A fitted model's guesses for real and hypothetical materials (not calculations)

We ran ML-r2SCAN+rVV10 with HSE06 band edges on Au(001) on top of SrF2(111) and found that its n-type Schottky barrier is 4.38 eV.
When Bi(0001) on ZrO2(101) (tetragonal zirconia structure) is calculated with ML-r2SCAN+rVV10 with HSE06 band edges, the n-type Schottky barrier is 1.68 eV.
We ran ML-r2SCAN+rVV10 with HSE06 band edges on CuAu(101) on top of TiO2-terminated SrTiO3(001) and found that its n-type Schottky barrier is 0.42 eV.
We ran ML-r2SCAN+rVV10 with HSE06 band edges on Al(111) on MgCO3(10−14) (calcite structure) and found that its n-type Schottky barrier is 2.08 eV.
We ran ML-r2SCAN+rVV10 with HSE06 band edges on TiAl(101) on C(110) (diamond structure) and found that its n-type Schottky barrier is 4.19 eV.
When Ta(110) on top of ZnO(10−10) is calculated with ML-r2SCAN+rVV10 with HSE06 band edges, the n-type Schottky barrier is -0.27 eV.
When K(110) on top of YAlO3(001) is calculated with ML-r2SCAN+rVV10 with HSE06 band edges, the n-type Schottky barrier is 2.45 eV.
We ran ML-r2SCAN+rVV10 with HSE06 band edges on W(110) on Zr-ended CaZrO3(010) (orthorhombic perovskite structure) and found that its n-type Schottky barrier is 1.89 eV.
We ran ML-r2SCAN+rVV10 with HSE06 band edges on Be(0001) on top of CaF2(110) and found that its n-type Schottky barrier is 4.43 eV.
We ran ML-r2SCAN+rVV10 with HSE06 band edges on CuZn(110) on LaAlO3(10−10) (rhombohedral perovskite structure) and found that its n-type Schottky barrier is 1.87 eV.
When In(101) on BaO(110) (rock salt structure) is calculated with ML-r2SCAN+rVV10 with HSE06 band edges, the n-type Schottky barrier is 0.39 eV.
We ran ML-r2SCAN+rVV10 with HSE06 band edges on Pb(111) on top of LiAlO2(100) and found that its n-type Schottky barrier is 2.32 eV.
When CuPd(110) on SrMoO4(001) (scheelite structure) is calculated with ML-r2SCAN+rVV10 with HSE06 band edges, the n-type Schottky barrier is 1.20 eV.
When Cr(110) on top of La-terminated La2SiO5(010) is calculated with ML-r2SCAN+rVV10 with HSE06 band edges, the n-type Schottky barrier is 1.93 eV.
We ran ML-r2SCAN+rVV10 with HSE06 band edges on Pd(111) on top of BeAl2O4(100) and found that its n-type Schottky barrier is 5.82 eV.
We ran ML-r2SCAN+rVV10 with HSE06 band edges on Cu(111) on top of BaF2(111) and found that its n-type Schottky barrier is 3.59 eV.
When Rh(111) on ZnO(11−20) (wurtzite structure) is calculated with ML-r2SCAN+rVV10 with HSE06 band edges, the n-type Schottky barrier is 0.38 eV.
When V(110) on CaSnO3(001) (orthorhombic perovskite structure) is calculated with ML-r2SCAN+rVV10 with HSE06 band edges, the n-type Schottky barrier is 0.08 eV.
We ran ML-r2SCAN+rVV10 with HSE06 band edges on Ir(111) on LiNbO3(11−20) (lithium niobate structure) and found that its n-type Schottky barrier is 1.45 eV.
We ran ML-r2SCAN+rVV10 with HSE06 band edges on Cd(0001) on top of YPO4(100) and found that its n-type Schottky barrier is 3.16 eV.
We ran ML-r2SCAN+rVV10 with HSE06 band edges on Ag(001) on top of Sb2O3(100) and found that its n-type Schottky barrier is 0.96 eV.
We ran ML-r2SCAN+rVV10 with HSE06 band edges on Mg(0001) on top of MgWO4(010) and found that its n-type Schottky barrier is 0.39 eV.
When Bi(0001) on LaAlO3(11−20) (rhombohedral perovskite structure) is calculated with ML-r2SCAN+rVV10 with HSE06 band edges, the n-type Schottky barrier is 1.85 eV.
We ran ML-r2SCAN+rVV10 with HSE06 band edges on Pb(111) on top of WO3(001) and found that its n-type Schottky barrier is 0.28 eV.
We ran ML-r2SCAN+rVV10 with HSE06 band edges on Cr(110) on top of LaOBr(001) and found that its n-type Schottky barrier is 1.22 eV.
When V(110) on top of LaInO3(001) is calculated with ML-r2SCAN+rVV10 with HSE06 band edges, the n-type Schottky barrier is 0.61 eV.
When TiAl(101) on top of Sc2O3(110) is calculated with ML-r2SCAN+rVV10 with HSE06 band edges, the n-type Schottky barrier is 1.42 eV.
We ran ML-r2SCAN+rVV10 with HSE06 band edges on TiAl(101) on top of LaScO3(010) and found that its n-type Schottky barrier is 2.10 eV.
When Cu(111) on top of Li2O(110) is calculated with ML-r2SCAN+rVV10 with HSE06 band edges, the n-type Schottky barrier is 3.66 eV.
When W(110) on top of diamond-structured C(110) is calculated with ML-r2SCAN+rVV10 with HSE06 band edges, the n-type Schottky barrier is 4.09 eV.
When Cu(001) on top of CaCO3(10−14) is calculated with ML-r2SCAN+rVV10 with HSE06 band edges, the n-type Schottky barrier is 3.50 eV.
We ran ML-r2SCAN+rVV10 with HSE06 band edges on Ta(110) on top of B2O3(01−11) and found that its n-type Schottky barrier is 3.28 eV.